These calculated values have been blurred a little, so none is exact.

According to approximate HSE, the migration energy (Em) for three-dimensional transport for palladium hopping between interstitial positions in bixbyite indium(III) oxide (q=+2, unpaired electrons: 2) (remark: The lowest form's or the saddle's largest moves, in the smaller cell and then in HSE06, add up to over 0.8 Å, so HSE06's value is less sure; If the spin changes on the way, to 0 unpaired electrons, the barrier in r2SCAN could be as low as 1.35 eV; If the spin changes on the way, to 0 unpaired electrons, the barrier in HSE06 could be as low as 1.25 eV) equals 1.96 eV.
With exchange and correlation described by approximate r2SCAN+rVV10 with HSE06 band edges, the valence band lineup (bottom layer measured from the top layer) for 1L-Mg(OH)2/1L-CdBr2 (remark: this method failed a lab check: barrier for holes) is -2.21 eV.
With exchange and correlation described by approximate r²SCAN, the migration energy (Em) for three-dimensional transport for ruthenium hopping between interstitial positions in rutile tin dioxide (q=+2) (remark: At the highest saddle the closed shell isn't the lowest electronic state; If the spin changes on the way, to 2 unpaired electrons, the barrier in r2SCAN could be as low as 1.88 eV) is 2.55 eV.
The predicted partition energy in In0.5Al0.5P relative to In0.5Ga0.5P for substitutional Fe on the Al, Ga or In site at the In0.5Al0.5P/In0.5Ga0.5P(001) heterointerface (1.55×10¹⁴ atoms/cm²), using approximate r²SCAN, is about -0.01 eV.
The conduction band lineup (second layer measured from the first layer) obtained with approximate HSE06 + spin-orbit coupling for the Ga0.75Al0.25As/Ga0.625In0.375P heterojunction grown on GaAs0.9375Sb0.0625(001) is -0.05 eV.
According to approximate r²SCAN, the energy to transfer the dopant from the In0.5Al0.5P interior to the interface for substitutional Mn on the Al, Ga or In site at the In0.5Al0.5P/In0.5Ga0.5P(001) heterointerface (1.55×10¹⁴ atoms/cm²) equals about -0.09 eV.
In this work, the Eb for neutral pair from neutral constituents (positive = bound) for Zn(In)-Mg(In) in cubic indium(III) oxide at the approximate HSE level is about 1.69 eV.
For the ΔΦBn for an amorphous Ti0.33(Si,Ge)0.67 contact to Si0.5Ge0.5 (sample 2) with one Ge atom in the film (site 1, coordinated to 1 Ti and 4 Ge) replaced by B, the approximate HSE06 + spin-orbit coupling (Ansatz) value is about 0.18 eV.
We consider P migration by the interstitial mechanism in GaN (P63mc, wurtzite, charge -1) (remark: In r2SCAN a form with the displaced host atom further from the guest, or the host further rearranged, lies up to 0.5 eV below the lowest compact form), for which the approximate r²SCAN upper-bound migration barrier for 3D percolation is 1.24 eV.
The table lists the approximate r²SCAN segregation energy from bulk Ge for the Ge/Si(001) heterojunction with Al on an interfacial Ge or Si site (0.84×10¹⁴ atoms/cm²) as about 0.12 eV.
Approximate r²SCAN puts the dopant energy on the Si lattice site in the second Si0.75Ge0.25 atomic layer from the interface, relative to the primary interface site for Tl_Ge or Tl_Si at the Si0.75Ge0.25/Si(001) interface (1.69×10¹⁴ atoms/cm²) (remark: the alloy is an ordered stand-in) at 0.02 eV.
For reference, the approximate r²SCAN Eb (solute–vacancy, positive = attractive) for titanium-vacancy-assisted migration of titanium-site chromium in hcp titanium is 0.2 eV.
With approximate r2SCAN+rVV10 with HSE06 band edges, the valence band lineup (bottom layer measured from the top layer) for arsenene on ZrNI (remark: this method failed a lab check: barrier for holes) is about 0.3 eV.
Property: energy to transfer the dopant from the Si0.75Ge0.25 interior to the interface; system: interfacial H_i in Si0.75Ge0.25/Si(001) (1.69×10¹⁴ atoms/cm²) (remark: the alloy is an ordered stand-in); approximate r²SCAN value: about 0.00 eV.
Question: For substitutional P on Si site 1 (1 Co and 3 Si neighbors) in layer 1 of the a-Co0.50Si0.50/Si interface (sample 2), what is the ΔΦBn in approximate HSE06 (Ansatz, unrelaxed, k points: 2)? Answer: about -0.4 eV.
Going by approximate HSE06 + spin-orbit coupling, the valence band lineup (first layer measured from the second layer) for the InP0.5As0.5/InP0.125As0.875 heterojunction grown on InAs0.875P0.125(001) should be -0.32 eV.
Our approximate r2SCAN+rVV10 estimate of the W_sep for Cmcm NbB(010) on P-6m2 NbN(10-10) is 3.8 J m-2.
Q: What is the approximate HSE ε(-1/0) − Ev for C(i)-Al(Si) in 4H-silicon carbide? A: about 2.51 eV.
